{"compound": "CaCl2(010)/ScPO4(100) interface", "method": "ML-r2SCAN+rVV10 with HSE06 band edges", "valence band offset Ev(film) − Ev(substrate) [eV]": 1.09}
{"compound": "Cu2Bi4Te", "space_group": "C2/m", "system": "(001) surface", "method": "ML-r2SCAN+rVV10", "vacuum work function [eV]": 4.17}
{"compound": "Zn0.5Cd0.5Te/Hg0.375Cd0.625S0.3125Te0.6875 on CdTe(110)", "method": "ML-HSE06+SOC", "remark": "this method failed a lab check", "conduction band offset Ec(second layer) − Ec(first layer) [eV]": -0.89}
{"compound": "monolayer PdS2/TiC(100) interface", "method": "ML-r2SCAN+rVV10 with HSE06 band edges", "remark": "this method failed a lab check", "n-type Schottky barrier height [eV]": 0.59}
{"compound": "ZrSi2/GaN(0001)", "method": "ML-r2SCAN with HSE06 band edges", "remark": "this method failed a lab check", "n-type Schottky barrier height [eV]": 0.53}
{"compound": "LaNbO4", "space_group": "P2/c, #13", "system": "point defect Nb_La", "method": "ML-hybrid DFT (HSE06)", "remark": "further charges may be stable", "(0/1−) acceptor level above the valence band [eV]": 4.48}
{"compound": "bilayer MgI2O6", "method": "ML-r2SCAN+rVV10", "remark": "this method failed a lab check", "W_sep [J m-2]": 0.714}
{"compound": "Ca2ScAlTe5", "space_group": "Cmc21", "method": "ML-r2SCAN+rVV10", "mh* [m_0]": 0.70}